## TaMg (Cmmm, #65), (010) face
ML-r2SCAN meta-GGA results
surface formation energy: 0.86 J m-2

## hexagonal SrCuAs(0001) covered by cubic YP(100)
ML-r2SCAN+rVV10 with HSE06 band edges results
remark: this method failed a lab check
n-type Schottky barrier height: 0.97 eV

## RaNiAs₂S₇ (P2₁/c, #14)
ML-r2SCAN+U results
shear modulus: 12.7 GPa

## BaSr₂Sc₆Se₁₂ (P1, #1), Sr on the Sc site, at the defect's most favorable μ limit
ML-r2SCAN+rVV10 with HSE06 band edges results
remark: further charges may be stable
formation energy for E_F in the middle of the band gap: 0.65 eV

## trigonal Ge₂Sb₂Te₅(0001)/tetragonal Cu₂CdSiTe₄(103) stack
ML-r2SCAN+rVV10 with HSE06 band edges results
VBM of Ge₂Sb₂Te₅ relative to Cu₂CdSiTe₄: 0.09 eV

## AmMoO₄·5H₂O (P1̄, #2), (011) face, from the bulk band edges
ML-HSE06 hybrid DFT results
VBM depth below vacuum: 6.22 eV

## Na₂Cu₂TeO₆ (C2/m, #12), at 300 kelvin
ML-r2SCAN meta-GGA results
isotopically pure κ_ph: 6.6 W/(m·K)

## Sn₂Mg₃Os (P4/mmm, #123)
ML-r2SCAN meta-GGA results
predicted electronic band gap: 0.00 eV

## ScTi₂ZnN (P4/mmm, #123)
ML-r2SCAN meta-GGA results
predicted electronic band gap: 0.00 eV

## Mg(101̄0) contact to 1L-PtTe₂
ML-r2SCAN+rVV10 results
work of separation without relaxation: 0.76 J m-2

## Zr₆ZnPdC₂N₂ (P4/mmm, #123)
ML-r2SCAN meta-GGA results
predicted electronic band gap: 0.00 eV

## Sc₂Co₃Ir (R3̄m, #166), neutral Sc vacancy, scandium chemical potential at its upper limit
ML-r2SCAN meta-GGA results
formation energy E_f: 3.06 eV

## SrLaAgSe₃ (Cmcm, #63)
ML-HSE06 hybrid DFT results
clamped-ion dielectric permittivity ε(∞): 6.29

## Cd₂SiTe₄ (I4̄, #82), Cd interstitial
ML-HSE06 hybrid DFT results
remark: further charges may be stable
ε(0/−) − E_v: 1.77 eV

## Pd6Y3In (P2/m)
ML-r2SCAN meta-GGA results
shear modulus: 31.1 GPa

## α-Ge₃N₄(101̄0)/rhombohedral La₄Ti₃O₁₂(101̄4) stack
ML-r2SCAN+rVV10 with HSE06 band edges results
VBM of Ge₃N₄ relative to La₄Ti₃O₁₂: 1.40 eV

## amorphous Al59Si21Ti20 oxide
ML-r2SCAN meta-GGA results
remark: a learned potential made the glass
formation energy E_f: -3.07 eV per atom

## TiV2Cu3Pd (P4/nmm)
ML-r2SCAN meta-GGA results
predicted electronic band gap: 0.00 eV

## La₂KInS₅ (Cmc2₁, #36)
ML-HSE06 hybrid DFT results
predicted electronic band gap: 2.55 eV

## Zr4Nb8C9 (Cmm2)
ML-r2SCAN meta-GGA results
bulk modulus: 231 GPa

## fcc Pd, Al at infinite dilution
ML-r2SCAN meta-GGA results
E_sol relative to the pure solute element: -2.68 eV

## monoclinic ZrS₃(001) with a cubic ThN(100) overlayer
ML-r2SCAN+rVV10 results
remark: this method failed a lab check
work of separation: 2.18 J m-2

## W₂MoS₆ (P6̄m2, #187)
ML-r2SCAN and r2SCAN+rVV10 results
clamped-ion dielectric permittivity ε(∞): 10.5

## In0.5625Ga0.4375As/CdS0.8125Te0.1875 on GaSb(001)
ML-HSE06 + spin-orbit coupling results
remark: this method failed a lab check
VBM of In₀.₅₆₂₅Ga₀.₄₃₇₅As relative to CdS₀.₈₁₂₅Te₀.₁₈₇₅: 0.83 eV